Ir(001) on PbF2(110) (fluorite structure); ML-r2SCAN+rVV10 with HSE06 band edges; electron barrier: 2.9 eV
Pd(111) deposited on polar orthorhombic hafnia-structured HfO$_{2}$(100); ML-r2SCAN+rVV10 with HSE06 band edges; electron barrier: 2.5 eV
Cu$_{3}$Au(111) deposited on Al-ended LiAlO$_{2}$(101); ML-r2SCAN+rVV10 with HSE06 band edges; electron barrier: 3.4 eV
Cu(001) deposited on MgGa$_{2}$O$_{4}$(001); ML-r2SCAN+rVV10 with HSE06 band edges; electron barrier: 1.4 eV